Estimates from a network trained on simulations.

With an ML model of a learned potential, we obtain for amorphous silicon aluminum lanthanum yttrium oxynitride (Si0.47Al0.41La0.07Y0.05O1.583N0.101) a density of 3.01 g/cm³.
Calculations on a-S0.78Sb0.12As0.1 with ML-r2SCAN+D3 (remark: a learned potential made the glass) yield a formation energy of -0.01 eV/atom.
Calculations on Ru3Ba5O12 (Pnma, #62) with ML-r²SCAN yield a mean electron effective mass of 11.9 electron masses.
Calculations on β-Al0.75In0.5Ga0.75O3/β-Ga2O3 on β-AlGaO3(−201) with an ML model of a dielectric-dependent hybrid + SOC (remark: this method failed a lab check) yield a hole barrier from the first layer into the second of 0.36 eV.
With ML-r²SCAN, we obtain for the HfPd2Y2 (1 1 0) surface (P4/mbm, #127) a surface energy of 1.40 J/m².
With ML-r2SCAN+rVV10, we obtain for cubic LaAlO3(110)/orthorhombic Si2N2O(110) (remark: this method failed a lab check) a work of separation of 2.19 J/m².
With ML-r²SCAN, we obtain for W2Ta2As (P4mm, #99) a bulk modulus of 168 GPa.
With ML-r²SCAN, we obtain for Sn2Ag3Mg2 (P4122, #91) an estimated band gap of 0.00 eV.